Machine-learning estimates, not calculations

| Formula | Theory | Remark | Work of separation W_sep [J/m²] |
|---|---|---|---|
| strontium (101̄0)/molybdenum diselenide (0001) | estimated r²SCAN+rVV10 | this method failed a lab check: work of separation | 0.97 |
| niobium (110)/boron arsenate (100) | estimated r²SCAN+rVV10 | this method failed a lab check: work of separation | 3.74 |
| Fm-3m La(100) on C2/m Ni3Sn4(001) | estimated r²SCAN+rVV10 | - | 2.45 |
| Cmcm TaB(010) on R-3m Bi(01-12) | estimated r²SCAN+rVV10 | - | 2.86 |
| Pm-3m HoRh(110) on R-3m Bi2Te2Se(0001) | estimated r²SCAN+rVV10 | this method failed a lab check: work of separation | 1.52 |
| Nb₄O₅ (201)/palladium silicide (0001) | estimated r²SCAN+rVV10 | - | 2.1 |
| BaNbO₃ (100)/tricalcium tungstate (001) | estimated r²SCAN+rVV10 | this method failed a lab check: work of separation | 2.83 |
| lanthanum yttrium oxide (110)/aluminum nitride (101̄0) | estimated r²SCAN+rVV10 | - | 1.97 |
| hexagonal niobium nitride (101̄0)/iron (110) | estimated r²SCAN+rVV10 | - | 3.4 |
| BaNb₄O₆ (001)/tin monoxide (001) | estimated r²SCAN+rVV10 | this method failed a lab check: work of separation | 0.57 |
| neodymium aluminate (101̄4)/Lu₂WO₆ (001) | estimated r²SCAN+rVV10 | - | 2.64 |
| body-centered cubic tungsten (100)/aluminum phosphide (110) | estimated r²SCAN+rVV10 | this method failed a lab check: work of separation | 3.53 |
| MgPd (110)/tantalum diboride (101̄1) | estimated r²SCAN+rVV10 | - | 2.61 |
| KNdTe₂ (0001)/magnesium stannide (111) | estimated r²SCAN+rVV10 | - | 0.49 |
| dicopper tin trisulfide (010)/ε-GaSe (0001) | estimated r²SCAN+rVV10 | - | 0.24 |
| V₈N (100)/TiAlN₂ (110) [rock salt (100)] | estimated r²SCAN+rVV10 | - | 3.44 |
| P63/mmc NiSb(0001) on P6/mmm NbB2(11-20) | estimated r²SCAN+rVV10 | - | 3.71 |
| scandium (0001) in contact with Sn-ended zirconium tin carbide (0001) | estimated r²SCAN+rVV10 | this method has passed no lab check, and failed one on pairs that react | 3.35 |
| I4/mmm Pa(101) on R-3 CaMgC2O6(10-14) | estimated r²SCAN+rVV10 | this method failed a lab check: work of separation | 0.96 |
| Fm-3m Pt(100) on F-43m NiMnSb(100) | estimated r²SCAN+rVV10 | - | 4.41 |
| V₃B₄ (001)/iron (111) | estimated r²SCAN+rVV10 | - | 4.92 |
| Ta₂Se (001)/calcium dialuminate (111̄) | estimated r²SCAN+rVV10 | this method failed a lab check: work of separation | 0.32 |
| magnesium diboride (101̄0)/nickel germanide (101) | estimated r²SCAN+rVV10 | - | 3.32 |
| zinc metavanadate (001)/K₂Pt (111) | estimated r²SCAN+rVV10 | - | 1 |